Machine-learning estimates, not calculations

## monoclinic HfO2 (P21/c), tungsten in place of one hafnium atom beside titanium at a hafnium site
estimated HSE06 results
remark: shallow levels aren't counted
thermodynamic charge transition level (+2/+1) from the valence band: 2.9 eV

## alpha-Al2O3, gallium substituting for aluminum next to lithium in place of one aluminum atom
ML-HSE06 results
remark: shallow levels aren't counted
(+2/+1) level measured from the valence band maximum: 0.16 eV